{"formula": "Mg₇Be₈NiS₁₆", "sg": "I4/m, no. 87", "xc": "ML-r2SCAN", "α_e": 2.9}
{"formula": "MnP2S6", "sg": "Fdd2", "xc": "ML-r2SCAN+rVV10", "C66 [GPa]": 15}
{"formula": "La₃Si₂O₈F", "sg": "C2/c, no. 15", "xc": "ML-r2SCAN", "vibrational Helmholtz free energy at 600 K [meV per atom]": -46}
{"formula": "Li2ZrCl6", "sg": "Fm-3m", "case": "at 300 K", "xc": "ML-r2SCAN+rVV10", "lattice thermal conductivity [W/m-K]": 1.1}